LaScxLu1−xO3 (x = 0.25)/SrZrxSn1−xO3 (x = 0.25) heterojunction, coherently strained to (001)-oriented Ba0.5Sr0.5HfO3 by an ML model of a dielectric-dependent hybrid + SOC (remark: this method failed a lab check) → ΔEc (SrZr0.25Sn0.75O3 relative to LaSc0.25Lu0.75O3) -2.19 eV
monolayer phosphorene in contact with NiTe2 by ML-r2SCAN+rVV10 → unrelaxed work of adhesion 0.34 J/m2
La6Pt2Sn (Immm) by ML-r²SCAN → E_f -0.82 eV/atom
CsNb3O8 (Cmcm), N on O's site by ML-HSE (remark: further charges may be stable) → trap level Et − Ev (0/-) 1.55 eV
FeMo4Ir (P4/mmm) by ML-r2SCAN, quasi-harmonic to first order → αV/3 at room temperature (r2SCAN) 6.5 10⁻⁶/K
BiSbTe3 (P2/m), germanium interstitial (Ge_i) by an ML model of the study of a defect (r2SCAN+rVV10, against HSE06's band edges) (remark: further charges may be stable) → energy of formation of the defect with the Fermi energy at the gap centre, in the growth limit that favours it 1.21 eV
Br in the Pd matrix (T = 750 K) by ML-r²SCAN → Gibbs energy of GB segregation -0.73 eV
Mn3Cu2NiAs2O14 (P-1) by ML-HSE → estimated E_gap 1.98 eV
Zr2HgGeF12 (I4122) by ML-r²SCAN → B0 54 GPa
Ga3AlP4 (I-42m), manganese dopant on a gallium site (MnGa) by ML-r2SCAN with HSE06 band edges (remark: further charges may be stable) → trap level Et − Ev (+/0) 0.25 eV
a-Si0.74Nb0.26OxNy (N/(N+O) = 0.33) by ML-HSE (remark: a learned potential made the glass) → estimated band gap including tail states 3.00 eV
amorphous Ta2Y2O5 on GaN by ML-r2SCAN with hybrid band edges (remark: a learned potential made the glass; this method failed a lab check) → conduction band offset (Ta2Y2O5 relative to GaN) 1.34 eV